ML-HSE06+SOC gives the In0.375Al0.5625Ga0.0625As–Al0.125In0.875As heterointerface, strained to GaAs (110) an estimated Eg(In0.375Al0.5625Ga0.0625As) of 1.51 eV.